Machine-learning estimates, not calculations

Th(110)/Ge2Sb2Te5(0001) was studied in ML-r2SCAN+rVV10 (remark: this method failed a lab check: work of separation), where its work of separation equals 2.67 J m-2.
Within ML-r2SCAN+rVV10, the Ba(110)/C49-type ZrSi2(001) interface (remark: this method has passed no lab check, and failed one on pairs that react) is found to have a work of separation of 1.55 J m-2.
Within ML-r2SCAN+rVV10, Fm-3m HoAs(100) on Fd-3m Si(100) (remark: this method failed a lab check: work of separation) is found to have a work of separation of 1.37 J m-2.
Within ML-r2SCAN+rVV10, Ta2Se(001)/PtGe2(010) is found to have a work of separation of 0.59 J m-2.
P4/mmm FePd(101) on P63/mmc Mg(0001) was studied in ML-r2SCAN+rVV10, where its work of separation equals 2.77 J m-2.
Within ML-r2SCAN+rVV10, GaSe(0001) [P6_3/mmc]/Sb2Te2Se(0001) is found to have a work of separation of 0.22 J m-2.
Fd-3m ZrMo2(111) on Cmc21 Si2N2O(110) was studied in ML-r2SCAN+rVV10 (remark: this method failed a lab check: work of separation), where its work of separation equals 3.15 J m-2.
NdGa2(0001)/Ti3Al(10-10) was studied in ML-r2SCAN+rVV10, where its work of separation equals 3.32 J m-2.
Sn(110)/HoTl(100) was studied in ML-r2SCAN+rVV10, where its work of separation equals 2.37 J m-2.
Within ML-r2SCAN+rVV10, SrNb4O6(001)/Mo2N(100) is found to have a work of separation of 2.43 J m-2.
Cu(111)/KPrS2(10-14) was studied in ML-r2SCAN+rVV10 (remark: this method failed a lab check: work of separation), where its work of separation equals 0.9 J m-2.
Within ML-r2SCAN+rVV10, Fd-3m ZnGa2O4(110) on Pmc21 ScAlN2(010) [wurtzite (10-10)] is found to have a work of separation of 2.39 J m-2.
Within ML-r2SCAN+rVV10, the Co(0001)/Y-terminated aluminium diboride-type YB2(0001) interface (remark: this method has passed no lab check, and failed one on pairs that react) is found to have a work of separation of 3.37 J m-2.
P42/m PdS(110) on Fm-3m CdF2(110) was studied in ML-r2SCAN+rVV10, where its work of separation equals 0.41 J m-2.
NbP(001)/CoAl(110) was studied in ML-r2SCAN+rVV10, where its work of separation equals 4.18 J m-2.
RhSi(110)/NbGa3(101) was studied in ML-r2SCAN+rVV10, where its work of separation equals 2.92 J m-2.
Within ML-r2SCAN+rVV10, Ni3Sn4(20-1)/BiOBr(001) (remark: this method failed a lab check: work of separation) is found to have a work of separation of 0.37 J m-2.
RuAl(100)/Hf2S(0001) was studied in ML-r2SCAN+rVV10, where its work of separation equals 6.29 J m-2.
AgGaS2(101)/SrTiO3(110) was studied in ML-r2SCAN+rVV10, where its work of separation equals 0.79 J m-2.
Fm-3m AcH2(110) on Fd-3m YNi2(110) was studied in ML-r2SCAN+rVV10, where its work of separation equals 1.97 J m-2.
Within ML-r2SCAN+rVV10, TiAlN2(001) [rock salt (100)]/FeSe2(001) (remark: this method failed a lab check: work of separation) is found to have a work of separation of 1.96 J m-2.
Within ML-r2SCAN+rVV10, Os(0001)/LaH2(111) is found to have a work of separation of 2.91 J m-2.
C2/m CuNbO3(110) on Fm-3m NaI(100) was studied in ML-r2SCAN+rVV10, where its work of separation equals 0.56 J m-2.
Within ML-r2SCAN+rVV10, Fd-3m PrMg2(110) on Fd-3m HfW2(110) is found to have a work of separation of 3.41 J m-2.
Ca4P2O(001)/KCl(110) was studied in ML-r2SCAN+rVV10, where its work of separation equals 0.47 J m-2.
Within ML-r2SCAN+rVV10, Zr5Si3(10-10)/ZrGe(110) is found to have a work of separation of 3.72 J m-2.
Cs2HgO2(110)/GaAs(110) was studied in ML-r2SCAN+rVV10, where its work of separation equals 0.42 J m-2.
ScSe(100)/LiI(110) was studied in ML-r2SCAN+rVV10 (remark: this method failed a lab check: work of separation), where its work of separation equals 0.26 J m-2.
Within ML-r2SCAN+rVV10, Ni2Si(100)/CuAlSe2(101) (remark: this method failed a lab check: work of separation) is found to have a work of separation of 1.65 J m-2.
CaF2(110)/cubic GeTe(100) was studied in ML-r2SCAN+rVV10, where its work of separation equals 0.29 J m-2.
Within ML-r2SCAN+rVV10, Fm-3m Cu(100) on Fd-3m Ca2Ta2O7(110) (remark: this method failed a lab check: work of separation) is found to have a work of separation of 0.66 J m-2.
LaRh(001)/SnS(100) was studied in ML-r2SCAN+rVV10 (remark: this method failed a lab check: work of separation), where its work of separation equals 1.52 J m-2.